Machine-learning estimates for known or invented materials

Crystal	Symmetry	Functional	Result
SrHfTa2O6	Pmmm	ML-r²SCAN0	optical permittivity ε_opt 6.44
Ca3Sb2Te2S4	R-3m	ML-HSE06	optical permittivity ε_opt 9.2
Sr3PoO6	P2_1/c	ML-HSE06	optical permittivity ε_opt 3.65
YCdInS5	R3m	ML-HSE06	optical permittivity ε_opt 5.74
Ag2Bi2ZnO5	Pnma	ML-r2SCAN	ion-clamped dielectric constant (r²SCAN) 5.70
CuGa3P2Se2	Pca2_1	ML-HSE06	optical permittivity ε_opt 8.4
InSbTe2S2	P2_12_12_1	ML-HSE06	optical permittivity ε_opt 7.80
Sc2CdGa2CuSi2O12	P2_1/c	ML-r²SCAN+U and HSE06	optical permittivity ε_opt 3.41
NbBiW4O11	P-1	ML-r²SCAN+U and HSE06	optical permittivity ε_opt 7.86
KHgSBr	Pmma	ML-r²SCAN and r²SCAN+rVV10	optical permittivity ε_opt 3.83
ZnAl2SnO6	C2/m	ML-r2SCAN	optical permittivity ε_opt 3.32
BaSi2B2O8	P-1	ML-r2SCAN	optical permittivity ε_opt 2.92
RbCuTiS3	P2_1/m	ML-HSE06	optical permittivity ε_opt 6.76
BaAs	P-62m	ML-r2SCAN	optical permittivity ε_opt 7.40
Ba3Sr6MgCrO13	P-3m1	ML-r2SCAN	ion-clamped dielectric constant (r²SCAN) 4.50
SrHfV2O8	I-4m2	ML-HSE06	optical permittivity ε_opt 3.98